# Values estimated by a neural network for materials that may not exist

ML-r2SCAN+rVV10 with HSE06 band edges predicts that a vacant Na site in BeLi$_{5}$NaTe$_{4}$ in #15 (remark: further charges may be stable) has an acceptor level (0/−) above E$_{v}$ of 0.38 eV.

ML-DD-RSH-CAM predicts that an O-on-Cl substitution in CdNa$_{6}$Cl$_{8}$ in #225 (remark: further charges may be stable) has an acceptor level (0/−) above E$_{v}$ of 4.60 eV.